formula, space group, case, theory, remark, result
FeCo13Ag2B3W3, C2/m, -, ML-DFT (r2SCAN), -, formation enthalpy 0.0 eV/atom
PtIn2, P4/mmm, (101) surface, ML-RPBE, -, RPBE ΔE_ads(*H) 0.1 eV
Ir3Sn7, Im-3m, "Vac_Ir^× center, Ir-rich", ML-DFT (r2SCAN), -, formation enthalpy 2.5 eV
TlMnTiS3, P2_1/m, -, ML-DFT (r2SCAN), -, formation enthalpy -1.1 eV/atom
Si17N18, R3, -, ML-DFT (r2SCAN), without LO-TO splitting, highest Γ-point phonon frequency 1025 1/cm
Sr4In2Te2Se5, Pm, N_Te center, ML-r2SCAN+rVV10 with HSE06 band edges, further charges may be stable, (0/1+) CTL above the VBM 0.2 eV
ScPaS4, R-3m, -, ML-r2SCANh, without LO-TO splitting, highest Γ-point phonon frequency 335 1/cm
Ba2TiN, P6_3/mmc, -, ML-DFT (r2SCAN), -, G 9 GPa
KCd4ScTe6, P-3m1, (0001) slab, ML-RPBE, -, RPBE ΔE_ads(*N) 2.3 eV
F-43m SiGe(110) on C2/c Bi2Se3O10(100), -, -, ML-r2SCAN+rVV10 with HSE06 band edges, -, hole barrier from SiGe into Bi2Se3O10 3.3 eV
SiIn15Sb8P8, C2, -, ML-r2SCAN+rVV10, -, bulk modulus B 55 GPa
CaBi2Te4, R-3m, -, "ML-r2SCAN, over all directions", -, average electron effective mass 0.24 mₑ
"amorphous arsenic-tellurium-selenium (16 at.% As, 47 at.% Te and 37 at.% Se)", -, -, ML-r2SCAN+D3, a learned potential made the glass, E_form 0.1 eV/atom
AuSn4(001) [Ccce] contact to ZrO2(100) [P4_2/nmc], -, -, ML-r2SCAN+rVV10 with HSE06 band edges, this method failed a lab check, electron barrier height 1.8 eV
ZnScON, Pca2_1, "(101) slab, from the bulk band edges", ML-DFT (r2SCAN), -, ionization potential (IP) 4.7 eV
Ac2Mg2O5, Ima2, -, ML-r2SCAN+U, -, average electron effective mass 0.4 mₑ
Zr2CoPtCu2In2, P-4m2, -, ML-DFT (r2SCAN), -, G 51 GPa
In2AlS4Br, C2/m, -, ML-hybrid DFT (HSE06), -, predicted bandgap energy 2.7 eV
Zn8Si7Ni8GeO32, R3m, -, ML-r2SCAN+U, -, G 79 GPa
W(110) on MgTiO3(10−14) (ilmenite structure), -, -, ML-r2SCAN+rVV10 with HSE06 band edges, -, electron barrier height 0.9 eV
VRu3SO11, P1, (11-1) slab, ML-r2SCAN+rVV10, -, E_vac − E_F 6.2 eV
MnZnGa3Ni2, R-3m, (11-20) slab, ML-DFT (r2SCAN), -, E_vac − E_F 4.6 eV
amorphous Te-Al-O (cation ratio Te:Al = 72:28), -, -, ML-r2SCAN+rVV10, a learned potential made the glass, E_form -1.6 eV/atom
LaSi/HfSiO4 gate stack, -, -, ML-DFT (r2SCAN), a learned potential made the glass; this method failed a lab check, metal gate effective work function 3.7 eV
Cu2ZnGeS4, I-4, Ni_Zn center, ML-DD-RSH-CAM, further charges may be stable, (0/1+) CTL above the VBM 0.6 eV
AlSb(110)–Y5Ge3 interface, -, -, ML-r2SCAN with HSE06 band edges, this method failed a lab check, electron barrier height 0.7 eV
Mg3SiPN5, P1, -, ML-r2SCAN+rVV10, -, bulk modulus B 170 GPa
In2AsP(001)–LaC2 interface, -, -, ML-r2SCAN with HSE06 band edges, this method failed a lab check, electron barrier height -0.3 eV
ZnAsP, P1, -, ML-DFT (r2SCAN), -, bulk modulus B 67 GPa
TlAgRe2O8, C2/m, -, ML-DFT (r2SCAN), -, electronic part of the relative permittivity at the r²SCAN level 3.6
CoRh4Si5, P4/mmm, -, ML-DFT (r2SCAN), -, bulk modulus B 232 GPa
LaSc5Sr4, P4/mmm, "La/Sc site exchange, charge: 0", ML-DFT (r2SCAN), -, E_f (close antisite pair) 0.0 eV